Surrogate-model predictions for real and hypothetical materials (not calculations):

- a-S₆₀As₂₅Ta₁₅: ML-r2SCAN+D3 (remark: a learned potential made the glass) energy of formation -0.40 eV per atom
- cubic SrSe(100)/cubic SrMnO₃(111): ML-r2SCAN+rVV10 (remark: this method failed a lab check) separation work 1.12 J m-2
- a-Se₆₀As₂₄Sb₁₃S₃: an ML model of a learned potential mass density ρm 4.53 g cm⁻³
- F-43m ZnS(110) on Pnma MgOsO3(010), fit 4: ML-r2SCAN+rVV10 with HSE06 band edges barrier height for holes going from the film to the substrate -0.61 eV
- In₃Te(100) slab (Pm3̄n, no. 223): ML-RPBE OH adsorption energy (RPBE) 0.18 eV
- MgAgB₄ (Cmmm, no. 65): ML-DFT (r2SCAN) plasma frequency ωp 4.90 eV
- In0.0625Al0.9375As0.6875P0.3125/GaAs0.75P0.25 on GaP0.625Sb0.375(001): ML-HSE06 + spin-orbit coupling (remark: this method failed a lab check) barrier height for electrons going from the first layer to the second layer 0.07 eV
- Zr₂Ni₃W₃ (P422, no. 89): ML-DFT (r2SCAN) estimated bandgap energy 0.00 eV
- HfTa₂Nb₆Mo(0001) slab (R3̄m, no. 166): ML-DFT (r2SCAN) vacuum work function 3.57 eV
- AgRuSn3 (I4mm): ML-DFT (r2SCAN) estimated bandgap energy 0.00 eV
- Sc2Ge (P4/nmm), (110) surface: ML-DFT (r2SCAN) surface energy 1.25 J m-2
- (CH₄)₈(TeBr₅Cl)(TeBr₆)₃ (P4mm, no. 99): ML-HSE06+D3 estimated bandgap energy 2.50 eV